# Predictions of a model fitted to DFT for materials that may not exist (not calculations)

Q: What does ML-r²SCAN+rVV10 give for the Rh(001)–Pd2Si(10−11) (Fe2P type) interface (remark: this method failed a lab check)?
A: The work of separation (WoS) is 3.7 J/m2.

Q: What does ML-r²SCAN+rVV10 give for KCa3Br7 (space group No. 63)?
A: The formation energy from the elements is -2.2 eV/atom.

Q: What does ML-HSE06 give for LiCrGe2O6 (space group No. 15)?
A: The estimated Eg is 4.6 eV.

Task: estimate the ML-r²SCAN with hybrid band edges result for Ge2Nb2O9 in contact with InP (remark: a learned potential made the glass; this method failed a lab check).
Answer: CBO (Ge2Nb2O9 relative to InP) 1.7 eV

Q: What does ML-r²SCAN+rVV10 give for InAlGe2Se2 (space group No. 160)?
A: The K0 is 36 GPa.

Task: estimate the ML model of a dielectric-dependent hybrid+SOC result for the BaxSr1−xHfO3 (x = 0.5)/LaInO3 interface, strained to LaAl0.5Y0.5O3 (001) (remark: this method failed a lab check).
Answer: valence band offset of Ba0.5Sr0.5HfO3 with respect to LaInO3 -0.6 eV

Q: What does ML-r²SCAN+rVV10 give for bilayer Fe2Al2Se5 (remark: this method failed a lab check)?
A: The interlayer separation energy is 0.26 J/m2.

Q: What does ML-r²SCAN+rVV10 give for amorphous 68.6HfO2·16.3Al2O3·15.1SiO2 (remark: a learned potential made the glass)?
A: The formation energy is -3.5 eV/atom.

Q: What does ML-r²SCAN+rVV10 with HSE06 band edges give for orthorhombic AgCuS(100) grown on orthorhombic Ca2Sn(100)?
A: The valence band offset of AgCuS with respect to Ca2Sn is -0.9 eV.

Task: estimate the ML-r2SCAN result for Cu5O2S5 (space group No. 8).
Answer: Drude plasma energy ħΩ_p 2.1 eV

Q: What does ML-r²SCAN+rVV10 with HSE06 band edges give for ZrSiS/1L-WSSe (Se side down) (remark: this method failed a lab check)?
A: The electron barrier height is 1.6 eV.

Task: estimate the ML-r2SCAN result for amorphous SiO2/HfO2 with an oxide layer of 75% Nb and 25% Ti (remark: a learned potential made the glass; this method failed a lab check; the HfO2 is largely crystalline).
Answer: Vth shift -0.20 V